Machine-learning estimates, not calculations

Q: What does ML-HSE06 give for a complex of K on the Hf sublattice and the La-on-Hf substitution at nearest-neighbour separation in Hf0.5Zr0.5O2 in hafnia's polar orthorhombic form, with Hf and Zr in alternate (001) planes (remark: shallow levels aren't counted)?
A: The energy of the -2/-4 transition above the valence band top is 1.89 eV.

Q: What does ML-estimated HSE06 give for Bi on the Si sublattice with the Si vacancy as its nearest neighbour in 4H-SiC (P63mc) (remark: shallow levels aren't counted)?
A: The ε(-2/-3) above the valence band maximum is 2.64 eV.

Task: estimate the ML-estimated HSE06 result for Cl at a site normally held by O in the first coordination shell of one Y atom in place of a host Sn atom in rutile SnO2 (remark: shallow levels aren't counted).
Answer: thermodynamic +3/+1 level above the valence band 0.28 eV

Task: estimate the ML-estimated HSE06 result for an interstitial Be atom next to an extra K atom between lattice sites in α-quartz SiO2 (remark: shallow levels aren't counted).
Answer: position of the +3/+1 level above the VBM 3.71 eV

Q: What does surrogate HSE06 give for a single Mo atom replacing Zr directly beside one Ge atom in place of a host Zr atom in monoclinic ZrO2 (P21/c) (remark: shallow levels aren't counted)?
A: The location of ε(0/-2) above the valence band edge is 3.72 eV.

Q: What does ML-estimated HSE06 give for the Fe_i-Ni_i complex in A-La2O3 (remark: shallow levels aren't counted)?
A: The +5/+4 ionization level above the VBM is 1.21 eV.

Q: What does ML-HSE06 give for F at a site normally held by N immediately neighbouring the N_i defect in wurtzite GaN (P63mc) (remark: shallow levels aren't counted)?
A: The thermodynamic charge transition level (+2/+1) from the valence band is 0.32 eV.

Q: What does estimated HSE06 give for the In monovacancy directly beside substitutional As on the P site in ZB InP (remark: shallow levels aren't counted)?
A: The -2/-3 level, VBM-referenced is 1.14 eV.

Q: What does surrogate HSE06 give for Be on Ti's site next to Ge on Ti's site in anatase TiO2 (I41/amd) (remark: shallow levels aren't counted)?
A: The ε(0/-2) − E_V is 1.27 eV.

Q: What does ML-predicted HSE06 give for a nearest-neighbor pair of a C vacancy and Mn in place of one C atom in cubic diamond (C) (remark: shallow levels aren't counted)?
A: The +1/0 ionization level above the VBM is 1.57 eV.

Q: What does surrogate HSE06 give for Si at a site normally held by N as a nearest neighbour of substitutional Br on the N site in 2H-AlN (remark: shallow levels aren't counted)?
A: The ε(+1/-1) above the valence band maximum is 4.72 eV.

Q: What does ML-predicted HSE06 give for the O monovacancy and the Li_Ge substitutional defect on neighbouring sites in hexagonal GeO2 (remark: shallow levels aren't counted)?
A: The location of ε(-1/-2) above the valence band edge is 4.16 eV.